Properties predicted by machine learning for materials that may not exist.

ML-r2SCAN+rVV10 run on Sn4Ge2H11Br (P21, no. 4) finished: distance to the next valence band = 0.078 eV
ML-r2SCAN run on Ra2UO2(TaO4)2 (C2/m, no. 12) finished: distance to the next valence band = 0.112 eV
ML-r2SCAN+rVV10 run on MoOS3I (P-1, no. 2) finished: distance to the next valence band = 0.236 eV
ML-r2SCAN run on ZnHf(BO3)2 (P-1, no. 2) finished: distance to the next valence band = 0.187 eV